Formula; Symmetry; Case; Theory; Monoisotopic lattice thermal conductivity [W/(m·K)]
monoclinic K3NaZr2O6; C2/m; temperature: 300 K; ML-r2SCAN meta-GGA; 4